At the ML-r²SCAN+rVV10 level, the (40-41) surface of CsTh2As3 (P-6m2) (from the bulk band edges) shows an ionisation energy of 3.80 eV.
According to ML-DFT-HSE06, a (01-18)-oriented surface of RbNaTlSb (R3m) (from the bulk band edges) has an ionisation energy of 3.13 eV.
According to ML-DFT-HSE06, the (1-24) surface of Rb4Al9S9 (P-1) (from the bulk band edges) has an ionisation energy of 4.06 eV.
According to ML-r²SCAN+rVV10, a (11-20)-oriented surface of K6HgSe4 (P63mc) (from the bulk band edges) has an ionisation energy of 3.06 eV.
At the ML-DFT-r2SCAN level, a (1 0 0)-oriented surface of KCu2NbS4 (P-42m) (from the bulk band edges) shows an ionisation energy of 4.64 eV.
At the ML-DFT-HSE06 level, a (1 0 0)-oriented surface of ReO3-type MoO3 (Pm-3m) (from the bulk band edges) shows an ionisation energy of 8.18 eV.
According to ML-DFT-HSE06, a (0 1 3)-oriented surface of TmGaO3 (Imma) (from the bulk band edges) (remark: 4f levels left out) has an ionisation energy of 7.72 eV.
At the ML-DFT-HSE06 level, the (12-2) surface of C17H16O5 (P-1) (from the bulk band edges) shows an ionisation energy of 6.04 eV.